Surrogate-model predictions for materials that may not exist (not calculations)

Task: estimate the ML-HSE06 with spin–orbit coupling result for MgS0.125Se0.875/Zn0.5625Mg0.4375S0.4375Te0.5625 on InP(001) (remark: this method failed a lab check).
Answer: conduction-band offset (Zn0.5625Mg0.4375S0.4375Te0.5625 minus MgS0.125Se0.875) 0.0 eV

Task: estimate the ML-HSE06 with spin–orbit coupling result for the junction between Mg0.25Cd0.75Te and CdTe0.4375Se0.5625, coherently strained to (001)-oriented GaSb (remark: this method failed a lab check).
Answer: conduction-band offset (CdSe0.5625Te0.4375 minus Cd0.75Mg0.25Te) -0.7 eV

Q: What does ML-HSE06 with spin–orbit coupling give for the junction between In0.3125Al0.6875As0.9375Sb0.0625 and AlP0.5625As0.4375, coherently strained to (001)-oriented InP (remark: this method failed a lab check)?
A: The conduction-band offset (AlAs0.4375P0.5625 minus In0.3125Al0.6875As0.9375Sb0.0625) is -0.4 eV.

Q: What does ML-HSE06 with spin–orbit coupling give for the junction between Sn0.0625Si0.9375 and GaSb0.6875P0.3125, coherently strained to (001)-oriented Si0.75Ge0.25 (remark: this method failed a lab check)?
A: The conduction-band offset (GaP0.3125Sb0.6875 minus Si0.9375Sn0.0625) is 0.4 eV.

Task: estimate the ML-HSE06 with spin–orbit coupling result for the junction between Ga0.6875Al0.3125N and Zn0.625Mg0.375O, coherently strained to (0001)-oriented In0.1875Al0.8125N (remark: this method failed a lab check).
Answer: conduction-band offset (Mg0.375Zn0.625O minus Al0.3125Ga0.6875N) -0.2 eV

Task: estimate the ML-HSE06 with spin–orbit coupling result for the junction between Zn0.875Cd0.125O and Ga0.4375Al0.5625N, coherently strained to (0001)-oriented GaN (remark: this method failed a lab check).
Answer: conduction-band offset (Al0.5625Ga0.4375N minus Cd0.125Zn0.875O) 1.4 eV

Task: estimate the ML-HSE06 with spin–orbit coupling result for Al0.125Ga0.875Sb/In0.5625Al0.4375As0.5Sb0.5 on In0.375Al0.625As(001) (remark: this method failed a lab check).
Answer: conduction-band offset (In0.5625Al0.4375As0.5Sb0.5 minus Al0.125Ga0.875Sb) -0.2 eV

Q: What does ML-HSE06 with spin–orbit coupling give for the junction between Al0.5In0.5As and Cd0.6875Zn0.3125Se, coherently strained to (001)-oriented InP (remark: this method failed a lab check)?
A: The conduction-band offset (Zn0.3125Cd0.6875Se minus In0.5Al0.5As) is -0.5 eV.

Q: What does ML-HSE06 with spin–orbit coupling give for the junction between Cd0.3125Hg0.6875Te and Mg0.625Hg0.375Te, coherently strained to (110)-oriented CdTe (remark: this method failed a lab check)?
A: The conduction-band offset (Hg0.375Mg0.625Te minus Hg0.6875Cd0.3125Te) is 0.8 eV.

Q: What does ML-HSE06 with spin–orbit coupling give for the junction between GaAs and GaAs0.8125P0.0625Sb0.125, coherently strained to (001)-oriented GaAs (remark: this method failed a lab check)?
A: The conduction-band offset (GaAs0.8125P0.0625Sb0.125 minus GaAs) is 0.0 eV.

Q: What does ML-HSE06 with spin–orbit coupling give for the junction between In0.8125Al0.1875As0.5Sb0.5 and Ga0.875In0.125Sb, coherently strained to (001)-oriented GaSb (remark: this method failed a lab check)?
A: The conduction-band offset (In0.125Ga0.875Sb minus In0.8125Al0.1875As0.5Sb0.5) is 0.3 eV.

Task: estimate the ML-HSE06 with spin–orbit coupling result for GaAs0.25P0.75/GaAs0.9375Sb0.0625 on GaAs(001) (remark: this method failed a lab check).
Answer: conduction-band offset (GaAs0.9375Sb0.0625 minus GaAs0.25P0.75) -0.2 eV

Q: What does ML-HSE06 with spin–orbit coupling give for the junction between InSb0.125As0.875 and Al0.375Ga0.625As0.0625Sb0.9375, coherently strained to (001)-oriented AlAs0.75Sb0.25 (remark: this method failed a lab check)?
A: The conduction-band offset (Al0.375Ga0.625As0.0625Sb0.9375 minus InAs0.875Sb0.125) is 1.0 eV.

Task: estimate the ML-HSE06 with spin–orbit coupling result for the junction between GaSb0.4375As0.5625 and Ga0.1875In0.8125P, coherently strained to (001)-oriented GaAs (remark: this method failed a lab check).
Answer: conduction-band offset (In0.8125Ga0.1875P minus GaAs0.5625Sb0.4375) -0.2 eV

Task: estimate the ML-HSE06 with spin–orbit coupling result for the junction between InP0.25As0.75 and AlSb, coherently strained to (001)-oriented ZnTe (remark: this method failed a lab check).
Answer: conduction-band offset (AlSb minus InAs0.75P0.25) 1.3 eV

Task: estimate the ML-HSE06 with spin–orbit coupling result for the junction between CdO and Ga0.4375Al0.5625N, coherently strained to (0001)-oriented GaN (remark: this method failed a lab check).
Answer: conduction-band offset (Al0.5625Ga0.4375N minus CdO) 1.7 eV

Task: estimate the ML-HSE06 with spin–orbit coupling result for the junction between In0.875Al0.125As0.875P0.125 and Al0.75Ga0.25As0.0625Sb0.9375, coherently strained to (001)-oriented GaSb (remark: this method failed a lab check).
Answer: conduction-band offset (Al0.75Ga0.25As0.0625Sb0.9375 minus In0.875Al0.125As0.875P0.125) 1.2 eV

Q: What does ML-HSE06 with spin–orbit coupling give for the junction between Ga0.75In0.25As and Mg0.5625Zn0.4375Te, coherently strained to (001)-oriented GaAs (remark: this method failed a lab check)?
A: The conduction-band offset (Zn0.4375Mg0.5625Te minus In0.25Ga0.75As) is 0.7 eV.

Task: estimate the ML-HSE06 with spin–orbit coupling result for the junction between Al0.8125In0.1875Sb and Ga0.375Al0.625Sb, coherently strained to (001)-oriented GaSb (remark: this method failed a lab check).
Answer: conduction-band offset (Al0.625Ga0.375Sb minus In0.1875Al0.8125Sb) 0.0 eV

Q: What does ML-HSE06 with spin–orbit coupling give for the junction between ZnTe0.3125S0.6875 and Ga0.8125Al0.1875As, coherently strained to (110)-oriented In0.375Ga0.625As (remark: this method failed a lab check)?
A: The conduction-band offset (Al0.1875Ga0.8125As minus ZnS0.6875Te0.3125) is -0.1 eV.

Q: What does ML-HSE06 with spin–orbit coupling give for the junction between Al0.5Ga0.5As0.625Sb0.375 and AlAs, coherently strained to (001)-oriented GaAs (remark: this method failed a lab check)?
A: The conduction-band offset (AlAs minus Al0.5Ga0.5As0.625Sb0.375) is -0.2 eV.

Q: What does ML-HSE06 with spin–orbit coupling give for the junction between ZnTe0.5625S0.4375 and GaP0.1875As0.8125, coherently strained to (001)-oriented Si (remark: this method failed a lab check)?
A: The conduction-band offset (GaAs0.8125P0.1875 minus ZnS0.4375Te0.5625) is -0.2 eV.

Q: What does ML-HSE06 with spin–orbit coupling give for the junction between Ga0.125Al0.875Sb and Ge, coherently strained to (110)-oriented Ge (remark: this method failed a lab check)?
A: The conduction-band offset (Ge minus Al0.875Ga0.125Sb) is 0.3 eV.

Task: estimate the ML-HSE06 with spin–orbit coupling result for the junction between Ga0.0625In0.9375Sb and Ga0.25In0.75Sb, coherently strained to (001)-oriented In0.375Ga0.625Sb (remark: this method failed a lab check).
Answer: conduction-band offset (In0.75Ga0.25Sb minus In0.9375Ga0.0625Sb) 0.0 eV